AsF5 [Cmcm]
functional: ML-r²SCAN+rVV10
predicted Eg: 5.60 eV

amorphous Hf38S62
functional: ML-r²SCAN+rVV10
remark: a learned potential made the glass
E_form: -1.77 eV/atom

monolayer antimonene on Pb(110)
functional: ML-r²SCAN+rVV10
rigid work of separation: 0.45 J m-2

amorphous Sb33As16Te8S43
functional: ML-r²SCAN+rVV10
remark: a learned potential made the glass
Young modulus: 20.1 GPa

Mg3TaSi2N2 [P6/mmm]
functional: ML-r²SCAN
electron-phonon resistivity at 300 K: 24.4 μΩ-cm

BaCa2Te3 [P-3m1], at 300 K
functional: ML-r²SCAN+rVV10
κL (isotopically pure): 4.7 W/mK

Ti2B2O7(11-1) [C2/m]
functional: ML-r²SCAN
E_vac − E_VBM: 7.62 eV

Ni6CaNaK4Se12 [P1]
functional: ML-r²SCAN+U
shear elastic modulus: 11.4 GPa